| formula | symmetry | case | method | remark | result |
|---|---|---|---|---|---|
| monoclinic Mg<sub>2</sub>ZnTe<sub>3</sub> | Cc | oxygen atom occupying a tellurium lattice site (O<sub>Te</sub>), in the growth that favours it most | ML-r2SCAN+rVV10 with HSE06 band edges | further charges may be stable | formation energy with Fermi level in mid gap 1.93 eV |
| rhombohedral boron monoxide (BO) | R-3m | hydrogen interstitial (H<sub>i</sub>) | an ML model of the study of a defect (r2SCAN, against HSE06's band edges) | further charges may be stable | defect's formation energy in mid-gap, under the growth that favours it 2.86 eV |